Neural-network predictions for possibly hypothetical materials (not simulated directly):

We ran ML-r2SCAN on tetragonal YbBrF [No. 129] and found that its high-frequency dielectric constant is 4.01.

We ran ML-r2SCAN on monoclinic KGeSe3 [No. 9] and found that its optical dielectric constant calculated with r2SCAN is 5.46.

When Ba3Al2O6 [Cmce] is calculated with ML-r2SCAN, the optical dielectric constant calculated with r2SCAN is 3.42.

When orthorhombic strontium samarium oxide SrSm2O4 [No. 62] is calculated with ML-r²SCANh, the high-frequency dielectric constant is 3.85.

We ran ML-r2SCAN on K2SiPd3F18 [P31m] and found that its optical dielectric constant calculated with r2SCAN is 2.60.

When monoclinic Tl3SiGeAsO7 [No. 6] is calculated with ML-HSE06, the high-frequency dielectric constant is 3.72.

When SrNb2O6 [Pbam] is calculated with ML-r2SCAN, the optical dielectric constant calculated with r2SCAN is 4.80.

We ran ML-r²SCANh on tetragonal zinc manganese sulfide ZnMn4S5 [No. 119] and found that its high-frequency dielectric constant is 5.10.

When C14H10 [P21] is calculated with ML-r2SCAN, the optical dielectric constant calculated with r2SCAN is 3.21.

We ran ML-r2SCAN on orthorhombic Ga5Ge5Sn5AsP4 [No. 31] and found that its optical dielectric constant calculated with r2SCAN is 14.4.

When monoclinic calcium tantalum tungsten oxide Ca2TaWO6 [No. 12] is calculated with ML-HSE06, the high-frequency dielectric constant is 5.46.

When ErYSeO6 [P312] is calculated with ML-HSE06, the high-frequency dielectric constant is 3.66.

When monoclinic SCl2O6 [No. 15] is calculated with ML-r²SCAN and r²SCAN+rVV10, the high-frequency dielectric constant is 2.74.

We ran ML-r2SCAN on rhombohedral GeBrCl [No. 160] and found that its high-frequency dielectric constant is 4.70.

We ran ML-r²SCAN and r²SCAN+rVV10 on TlNdSe2 [R-3m] and found that its high-frequency dielectric constant is 7.50.

When orthorhombic BaCu2TeS4 [No. 23] is calculated with ML-r2SCAN, the optical dielectric constant calculated with r2SCAN is 7.53.

We ran ML-r2SCAN on monoclinic silver gold scandium oxide AgAuSc2O4 [No. 10] and found that its optical dielectric constant calculated with r2SCAN is 5.91.

When orthorhombic AgC6F5 [No. 63] is calculated with ML-r2SCAN, the optical dielectric constant calculated with r2SCAN is 2.90.

We ran ML-HSE06 on tetragonal AlB3As4O16 [No. 141] and found that its high-frequency dielectric constant is 3.09.

We ran ML-HSE06 on orthorhombic chromium lead oxide CrPbO4 [No. 65] and found that its high-frequency dielectric constant is 6.70.

We ran ML-HSE06 on monoclinic lithium yttrium bismuth sulfide Li2YBiS4 [No. 10] and found that its high-frequency dielectric constant is 6.68.

We ran ML-HSE06 on Ag3SbS4 [P-43n] and found that its high-frequency dielectric constant is 6.65.

When spinel ZnRh2O4 is calculated with ML-r2SCAN, the optical dielectric constant calculated with r2SCAN is 7.03.